Surrogate-model predictions for materials that may not exist (not first-principles results)

Within ML-r²SCAN with HSE06 band edges, W2B on c-BN(110) (remark: this method failed a lab check) is found to have an n-type Schottky barrier of 2.98 eV.
O12H14Br2CdN2 (P2_1/c, #14) was studied in ML-r²SCAN+rVV10, where its CBM effective mass equals 1.21 m0.
A (1-10)-oriented surface of Ca3Al5Ga4Ge2AsO23 (P-1, #2) was studied in ML-DFT (r2SCAN), where its specific surface energy equals 1.28 J/m^2.
Within ML-DFT (r2SCAN), BaMg(PO4)F (P2_1/c, #14) is found to have an electronic part of the relative permittivity at the r²SCAN level of 2.63.